tetragonal Y$_3$Ge$_4$Ir$_5$ [P4$_2$/m] / ML-DFT-r2SCAN / cohesive energy of the solid 6.18 eV/atom
hexagonal Ga$_3$RhLa$_2$ [P6$_3$/mmc] / ML-DFT-r2SCAN / cohesive energy of the solid 4.40 eV/atom
tetragonal ordered Sr$_{0.5}$Ca$_{0.5}$ScSbSe [I4/mmm] / ML-DFT-r2SCAN / cohesive energy of the solid 4.40 eV/atom
orthorhombic SnLa$_2$BaSe$_2$ [Pmmn] / ML-DFT-r2SCAN / cohesive energy of the solid 4.88 eV/atom
monoclinic BaPa$_2$Rb$_3$Se$_6$ [C2/m] / ML-r2SCAN+rVV10 / cohesive energy of the solid 4.63 eV/atom
orthorhombic Ga$_4$MgYb [Cmcm] / ML-DFT-r2SCAN / cohesive energy of the solid 2.88 eV/atom
monoclinic AgFe$_2$Y$_4$ [Cc] / ML-DFT-r2SCAN / cohesive energy of the solid 4.10 eV/atom
monoclinic InMo$_3$N$_5$ [Cm] / ML-DFT-r2SCAN / cohesive energy of the solid 5.23 eV/atom
hexagonal Zn$_2$Cu$_3$Ca [P6/mmm] / ML-DFT-r2SCAN / cohesive energy of the solid 2.97 eV/atom
tetragonal Pd$_2$TiTl$_9$ [P4/mmm] / ML-DFT-r2SCAN / cohesive energy of the solid 2.66 eV/atom
tetragonal TaInTi$_2$ [I4/mmm] / ML-DFT-r2SCAN / cohesive energy of the solid 5.08 eV/atom
orthorhombic GaAlNi [Ima2] / ML-DFT-r2SCAN / cohesive energy of the solid 4.07 eV/atom
EuLi4Sb2 [R-3m, rhombohedral] / ML-DFT-r2SCAN / cohesive energy of the solid 2.84 eV/atom
tetragonal Al$_2$Ir$_4$Ta$_3$Sb$_3$ [P$\bar{4}$2m] / ML-r2SCAN+rVV10 / cohesive energy of the solid 6.56 eV/atom
Na5Si [Pmmn] / ML-DFT-r2SCAN / cohesive energy of the solid 1.67 eV/atom
tetragonal Sn$_3$Pt$_4$MgLa$_2$ [P$\bar{4}$m2] / ML-DFT-r2SCAN / cohesive energy of the solid 5.18 eV/atom